Machine-learning estimates, not calculations

## Fd-3m La2Zr2O7(110)/I-42d CuAlS2(110) junction
ML-r2SCAN+rVV10 results
separation work: 0.99 J/m2

## P3221 SiO2(01-11) on Pm-3m Ca3BiN(110)
ML-r2SCAN+rVV10 results
separation work: 2.15 J/m2